Predictions of a model fitted to DFT for real and hypothetical materials (not calculations).

Calculations on the Sb₂O₃(100)/Au(001) interface with ML-r2SCAN+rVV10 with HSE06 band edges yield an n-type barrier height of 1.47 eV.
Calculations on cubic CdF₂(110) on c-BN(110) with ML-r2SCAN+rVV10 with HSE06 band edges yield a ΔE_v (CdF₂ relative to BN) of -3.24 eV.
Calculations on a Nb(Sr) center in Sr₅ZnNb₃₆O₉₆ in Pm, monoclinic with ML-DD-RSH-CAM (remark: further charges may be stable) yield a (0/-1) charge transition level above the VBM of 4.69 eV.
With ML-r2SCAN+rVV10 with HSE06 band edges, we obtain for cubic Na₂S(111) on orthorhombic K₂S₃(100) a ΔE_v (Na₂S relative to K₂S₃) of 0.17 eV.
Calculations on the Co host with B solute at T = 800 K with ML-DFT (r2SCAN) yield a ΔG_seg (bulk → GB) of -1.43 eV.
Calculations on the (0001) surface of CaIn2I6 in R3 with ML-r2SCAN+rVV10 yield a surface energy of 0.10 J m⁻².
With ML-HSE06+SOC, we obtain for the interface of ZnCdS (Zn fraction 0.5625) with Zn₀.₆₈₇₅Mg₀.₃₁₂₅S₀.₅₆₂₅Se₀.₄₃₇₅ on a (110) GaSb substrate (remark: this method failed a lab check) a ΔE_c (Zn₀.₆₈₇₅Mg₀.₃₁₂₅S₀.₅₆₂₅Se₀.₄₃₇₅ relative to Zn₀.₅₆₂₅Cd₀.₄₃₇₅S) of 0.36 eV.
With ML-r2SCAN with hybrid band edges, we obtain for amorphous Y0.5Zr0.5O1.5N0.17 on InGaAs2 (remark: a learned potential made the glass; this method failed a lab check) a ΔE_c (Y₀.₅Zr₀.₅O₁.₅N₀.₁₇ relative to InGaAs₂) of 2.39 eV.
Calculations on Ti2RuNbO8 in P1 with ML-r2SCAN+U yield a shear modulus of elasticity of 91 GPa.
Calculations on tetragonal Bi₂O₂Se(112) on cubic C(111) with ML-r2SCAN+rVV10 with HSE06 band edges yield a ΔE_v (Bi₂O₂Se relative to C) of 0.48 eV.
Calculations on a C(Ag) center in AgZnInSe₃ in Cm, monoclinic with an ML model of the study of a defect (r2SCAN+rVV10, against HSE06's band edges) (remark: further charges may be stable) yield a ΔE_f of the defect at midgap under optimal growth conditions for its formation of 3.83 eV.
With ML-r2SCAN+rVV10 with HSE06 band edges, we obtain for the α-V₃S(110)/rock-salt LiH(100) interface (remark: this method failed a lab check) an n-type barrier height of 1.10 eV.
With ML-HSE06+SOC, we obtain for Cd0.75Mg0.25Te/Hg0.5625Cd0.4375Te on In0.75Al0.25Sb(110) (remark: this method failed a lab check) a ΔE_c (Hg₀.₅₆₂₅Cd₀.₄₃₇₅Te relative to Cd₀.₇₅Mg₀.₂₅Te) of -0.86 eV.
With an ML model of a learned potential, we obtain for a-SiAlOxNy (Si:Al = 91:9, O:N = 93:7) a density ρ of 2.30 g/cc.
Calculations on the α-cristobalite-structured SiO₂(111)/CuZn(110) interface with ML-r2SCAN+rVV10 with HSE06 band edges yield an n-type barrier height of 4.74 eV.
With ML-r2SCAN+U+rVV10, we obtain for K₈Sr₈FeCo₇Cl₄₀ in Fmm2, orthorhombic an average electron effective mass of 27.6 m0.